## I4/mmm Ba₂ZrO₄(001) on an I4̄2d MgGeP₂(001) substrate
ML-r2SCAN+rVV10 with HSE06 band edges results
valence offset (film less substrate): -2.15 eV

## I-42d CuBSe2(110) on P6322 BaAl2O4(0001)
ML-r2SCAN+rVV10 with HSE06 band edges results
valence offset (film less substrate): 2.31 eV

## Fm3̄m MgO(100) on a F4̄3m SiGe(110) substrate
ML-r2SCAN+rVV10 with HSE06 band edges results
valence offset (film less substrate): -2.07 eV

## P3̄m1 Ag₂BaS₂(101̄1) on a R3̄m GeSb₂Te₄(0001) substrate
ML-r2SCAN+rVV10 with HSE06 band edges results
valence offset (film less substrate): -0.33 eV

## Cmcm AgCuS(110) on a Fd3̄m Ge(110) substrate
ML-r2SCAN+rVV10 with HSE06 band edges results
valence offset (film less substrate): -0.65 eV

## F4̄3m CdS(110) on a F4̄3m BP(110) substrate
ML-r2SCAN+rVV10 with HSE06 band edges results
valence offset (film less substrate): -1.34 eV

## P3̄m1 SnS₂(0001) on a P4₁2₁2 SiO₂(101) substrate
ML-r2SCAN+rVV10 with HSE06 band edges results
valence offset (film less substrate): 2.36 eV

## Immm Sr₂PdO₃(001) on a Fm3̄m Cs₂ZrCl₆(111) substrate
ML-r2SCAN+rVV10 with HSE06 band edges results
valence offset (film less substrate): 3.42 eV

## R3̄m RbSmO₂(0001) on a R3̄m TlSbTe₂(101̄4) substrate
ML-r2SCAN+rVV10 with HSE06 band edges results
remark: 4f levels left out
valence offset (film less substrate): -0.20 eV

## Fd-3m CoAl2O4(111) on Pmn21 Cu2CdSiSe4(110), fit 2
ML-r2SCAN+rVV10 with HSE06 band edges results
valence offset (film less substrate): -1.18 eV

## C2/m Y2Si2O7(110) on R3m InGaZnO4(11-20)
ML-r2SCAN+rVV10 with HSE06 band edges results
valence offset (film less substrate): -0.69 eV

## F4̄3m InAs(110) on a R3̄m RbHoS₂(112̄0) substrate, coincidence cell 2
ML-r2SCAN+rVV10 with HSE06 band edges results
remark: 4f levels left out
valence offset (film less substrate): 1.32 eV